| formula | space group | system | functional | defect formation energy [eV] |
|---|---|---|---|---|
| ZrGe (zirconium germanide) | Cmcm, orthorhombic | neutral Ge vacancy defect, at the Ge-rich extreme | ML-DFT (r2SCAN) | 2.23 |
| Ba2PbUO6 | R-3 | neutral Ba vacancy, Ba-rich | ML-DFT (r2SCAN) | 6.74 |
| LaInO3 (lanthanum indium oxide) | P63/mmc, hexagonal | neutral O vacancy defect, at the O-rich extreme | ML-DFT (r2SCAN) | 4.33 |
| Ti3PtN (titanium platinum nitride) | Pm-3m, cubic | neutral N vacancy defect, at the N-rich extreme | ML-DFT (r2SCAN) | 4.51 |